Values estimated by a neural network for materials that may not exist (not simulated directly):

When mercury manganese tungsten oxide (HgMnWO₆) (space group P312, no. 149) is calculated with ML-r2SCAN+U, the bulk modulus is 131 GPa.
We ran ML-DFT (r2SCAN) on the Nb-Mn-Ir-Al compound NbMnIrAl (space group F4̄3m, no. 216) and found that its bulk modulus is 246 GPa.
We ran ML-DFT (r2SCAN) on terbium platinum germanide (Tb₃Pt₄Ge₄) (space group Immm, no. 71) and found that its bulk modulus is 136 GPa.
We ran ML-DFT (r2SCAN) on lithium cobalt nitride (Li₂CoN) (space group P4/m, no. 83) and found that its bulk modulus is 70 GPa.
When copper manganese chromium selenide (CuMn₃Cr₈Se₁₆) (space group R3m, no. 160) is calculated with ML-DFT (r2SCAN), the bulk modulus is 75 GPa.
We ran ML-DFT (r2SCAN) on titanium manganese platinum antimonide (Ti₂MnPtSb₂) (space group R3m, no. 160) and found that its bulk modulus is 117 GPa.
When LaMnAl5SnW6 (space group Pmn21) is calculated with ML-DFT (r2SCAN), the bulk modulus is 156 GPa.
When the Sc-In-Al compound Sc₂InAl₃ (space group Fmmm, no. 69) is calculated with ML-DFT (r2SCAN), the bulk modulus is 83 GPa.
We ran ML-DFT (r2SCAN) on the Sr-Ru-In compound SrRuIn₅ (space group P4/n, no. 85) and found that its bulk modulus is 57 GPa.
When La3CuAu2Ga3 (space group P-62m) is calculated with ML-DFT (r2SCAN), the bulk modulus is 77 GPa.
When As₂Te₂O₉ (space group R3̄c, no. 167) is calculated with ML-DFT (r2SCAN), the bulk modulus is 103 GPa.
When Ca₄Te₂SeS (space group P2/m, no. 10) is calculated with ML-r2SCAN+rVV10, the bulk modulus is 49.4 GPa.
We ran ML-DFT (r2SCAN) on Co4Ni3 (space group Immm) and found that its bulk modulus is 218 GPa.
We ran ML-DFT (r2SCAN) on the Ti-V-Ir compound Ti₅VIr₂ (space group P4̄m2, no. 115) and found that its bulk modulus is 182 GPa.
We ran ML-DFT (r2SCAN) on MgSc3O6 (space group Cmmm) and found that its bulk modulus is 167 GPa.
We ran ML-DFT (r2SCAN) on strontium silicide (SrSi) (space group Pnma, no. 62) and found that its bulk modulus is 45.5 GPa.